According to ML-r²SCAN+U, Tl2CuZnF6 (I4/mmm) (remark: without LO-TO splitting) has a highest phonon wavenumber at q = 0 (without LO–TO splitting) of 504 1/cm.
According to ML-HSE06, amorphous silicon lanthanum aluminum oxide (Si₀.₃₉La₀.₃₁Al₀.₃O₁.₆₉₅) (remark: a learned potential made the glass) has an estimated band gap (tail states included) of 5.63 eV.